PaHfW (P3m1)
functional: ML-r2SCAN
incompressibility: 142 GPa

monoclinic RbSr2AsI2 (No. 12)
functional: ML-r2SCAN
incompressibility: 18.9 GPa

TlCr2SiPd17Pt4 (Pmmm)
functional: ML-r2SCAN
incompressibility: 184 GPa

triclinic Ag2Be2SnS5 (No. 1)
functional: ML-r2SCAN+rVV10
incompressibility: 72 GPa

MgRu2Se5 (Pca21)
functional: ML-r2SCAN+rVV10
incompressibility: 115 GPa

Ca6Mg5Ag (Cmmm)
functional: ML-r2SCAN
incompressibility: 27.5 GPa

orthorhombic Cu2Se3 (No. 31)
functional: ML-r2SCAN+rVV10
incompressibility: 58 GPa

orthorhombic GeRh2Te6 (No. 50)
functional: ML-r2SCAN+rVV10
incompressibility: 65 GPa

rhombohedral AgCdZrNbO6 (No. 166)
functional: ML-r2SCAN
incompressibility: 164 GPa

LiNbCoAl (F-43m)
functional: ML-r2SCAN
incompressibility: 157 GPa

monoclinic Mg7Zn7Hg14Te22Se7 (No. 8)
functional: ML-r2SCAN+rVV10
incompressibility: 44.5 GPa

hexagonal HfZrNi4Ga2 (No. 187)
functional: ML-r2SCAN
incompressibility: 168 GPa